Note: every value here is a machine-learned estimate of the named method's result; none was calculated or measured. Some random noise has been added.

The ML-estimated HSE06 functional places the pair stabilization energy (energy saved by combining two neutral defects into a neutral complex) for Si substituting for P as a nearest neighbour of a single Bi atom replacing In in zinc-blende InP at about 1.49 eV.
The binding energy obtained with ML-estimated HSE06 for one Au atom in an interstitial position next to P occupying one Al site in rhombohedral LaAlO3 (remark: all defects neutral) is about 3.3 eV.
The table lists the ML-estimated HSE06 association energy (energy released on pairing, with all species neutral) for the nearest-neighbour pair of the Br_O substitutional defect and an extra F atom between lattice sites in litharge-type SnO as 0.46 eV.
Here the binding energy (energy released when two neutral defects form a neutral pair) for the Cr_i defect with the Si-on-Cu substitution as its nearest neighbour in cuprite Cu2O is given by ML-estimated HSE06 as 2.1 eV.
The ML-estimated HSE06 binding energy (cost of moving the two defects far apart, all species neutral) for a complex of Sc at an interstitial site and F at an interstitial site at nearest-neighbour separation in θ-Al2O3 is 5.6 eV.
Next is the nearest-neighbour pair of Au on the Zr sublattice and a vacant Zr site in ZrO2 (P21/c), where ML-estimated HSE06 puts the neutral complex binding energy at about 0.7 eV.
For the La-on-W substitution with a single N adatom as its nearest neighbour in monolayer WS2 (remark: all defects neutral), the defect-defect binding energy at the ML-estimated HSE06 level of theory is about 1.62 eV.
Entry for the nearest-neighbour pair of H occupying one O site and Zn at a site normally held by Zr in zircon, ZrSiO4: ML-estimated HSE06 neutral binding energy (referenced to the two isolated neutral defects, positive if pairing is favoured) = 2.4 eV.
When a pair of adjacent defects in Cu2O comprising an extra Au atom between lattice sites and the As-on-O substitution (remark: all defects neutral) is treated with ML-estimated HSE06, the binding energy is 1.39 eV.
Using ML-estimated HSE06, we find that the complex binding energy (sum of the two neutral formation energies minus that of the neutral pair) for a defect pair in Sc2O3 (Ia-3) with the B_i defect next to the P_O substitutional defect is 4.28 eV.
At the ML-estimated HSE06 level, the binding energy (energy released when two neutral defects form a neutral pair) for the 1NN complex of the Mn_i defect with Na at an interstitial site in HfO2 (Pca21) is 1.0 eV.
Evaluating the neutral-state binding energy for the first-neighbour pair formed by one Cl atom in an interstitial position and the Fe_i defect in litharge-type SnO with ML-estimated HSE06 gives 0.2 eV.
For a system consisting of an interstitial H atom as a nearest neighbour of an extra S atom between lattice sites in zinc-blende AlAs, the ML-estimated HSE06 association energy (energy released on pairing, with all species neutral) is 1.5 eV.
Checked the ML-estimated HSE06 neutral-pair binding energy for a single Zn adatom next to the N_Mo substitutional defect in monolayer MoTe2 and got 3.5 eV.
ML-estimated HSE06 puts the pair binding strength (energy by which the neutral pair lies below its separate neutral constituents) for one Ta atom in an interstitial position with the Sc interstitial as its nearest neighbour in monoclinic ZrO2 at -0.8 eV.
